| Compound | Symmetry | System | Method | E$_{surf}$ [J m⁻²] |
|---|---|---|---|---|
| trigonal Zn$_{11}$Sn$_{3}$Ge$_{4}$Sb$_{2}$Te$_{10}$ (10$\bar{1}$0) surface | P3m1 | - | ML-r2SCAN+rVV10 | 0.6 |
| Cs2Ca3Bi4 | Pnma | (101) surface | ML-r2SCAN+rVV10 | 0.5 |
| W4Ir5Ga | P4/mmm | (110) surface | ML-r²SCAN | 2.9 |
| monoclinic PtGeS$_{4}$ (001) surface | P2/m | - | ML-r2SCAN+rVV10 | 0.2 |
| monoclinic Li$_{13}$Al$_{32}$Ag$_{6}$ (11$\bar{5}$) surface | P2/m | - | ML-r²SCAN | 0.9 |
| hexagonal Cr$_{3}$Ir$_{4}$N$_{2}$ (10$\bar{1}$1) surface | P6$_{3}$/mmc | - | ML-GGA-PBEsol | 3.1 |
| rhombohedral Sr$_{2}$Pr$_{2}$Cu$_{15}$ (0001) surface | R$\bar{3}$m | - | ML-r²SCAN | 0.9 |
| Fr3CsY4Te8 | P63/mmc | (20-21) surface | ML-r2SCAN+rVV10 | 0.5 |
| tetragonal Co$_{3}$SiTe$_{4}$ (211) surface | I$\bar{4}$2m | - | ML-r2SCAN+rVV10 | 0.6 |
| cubic Hf$_{6}$Ni$_{7}$Al$_{16}$ (311) surface | Fm$\bar{3}$m | - | ML-r²SCAN | 2.1 |
| tetragonal Cu$_{5}$Ag$_{2}$ (001) surface | I4/mmm | - | ML-r²SCAN | 1.0 |
| tetragonal Sc$_{6}$BaIn (103) surface | P4/mmm | - | ML-r²SCAN | 0.9 |
| hexagonal BaMg$_{2}$Y$_{6}$O$_{12}$ (10$\bar{1}$0) surface | P$\bar{6}$ | - | ML-r²SCAN | 1.1 |
| orthorhombic MnTeGe (110) surface | Pmn2$_{1}$ | - | ML-r²SCAN | 0.4 |
| orthorhombic IrTe$_{3}$ (110) surface | Pca2$_{1}$ | - | ML-r2SCAN+rVV10 | 0.6 |
| hexagonal YZnTe$_{6}$Ir$_{2}$Rh$_{2}$ (20$\bar{2}$1) surface | P$\bar{6}$m2 | - | ML-r²SCAN | 0.6 |
| CuMnGaSe3 | Cm | (010) surface | ML-r2SCAN+rVV10 | 0.6 |
| monoclinic Ba$_{2}$Zr$_{9}$Bi$_{7}$Ir$_{14}$Au$_{2}$ (10$\bar{2}$) surface | Pm | - | ML-r2SCAN+rVV10 | 1.3 |
| Rb2(GaF4)F | C2/c | (11-1) surface | ML-r²SCAN | 0.3 |
| cubic SnMgNi$_{4}$ (331) surface | F$\bar{4}$3m | - | ML-r²SCAN | 1.7 |
| Tl4CdCl6 | R-3c | (11-20) surface | ML-r²SCAN | 0.2 |
| cubic Sr$_{3}$Sc$_{4}$Ge$_{4}$ (100) surface | I$\bar{4}$3m | - | ML-r²SCAN | 0.9 |
| orthorhombic Li$_{3}$Mg$_{2}$ZnAs$_{3}$ (010) surface | Imm2 | - | ML-r²SCAN | 0.6 |
| SrMg7Sn16N48 | P1 | (100) surface | ML-r²SCAN | 0.6 |